Machine-learning estimates for known or invented materials (not simulated directly).

Calculations on melt-quenched amorphous Al₃₂.₁Hf₆.₆O₆₁.₃ with ML-DFT-r2SCAN (remark: a learned potential made the glass) yield a static k value of 10.3.
Calculations on melt-quenched amorphous germanium-tellurium-selenium-sulfur (10 at.% Ge, 31 at.% Te, 55 at.% Se and 4 at.% S) with ML-DFT-r2SCAN (remark: a learned potential made the glass) yield a static k value of 16.1.
With ML-DFT-r2SCAN, we obtain for melt-quenched amorphous silicon-carbon-oxygen-hydrogen (9 at.% Si, 69 at.% C, 4 at.% O and 18 at.% H, ρ = 2.405 g/cm³) (remark: a learned potential made the glass) a static k value of 10.7.
Calculations on melt-quenched amorphous Hf₂₁.₁Al₈.₉Sc₅.₇O₆₄.₂ with ML-DFT-r2SCAN (remark: a learned potential made the glass) yield a static k value of 16.9.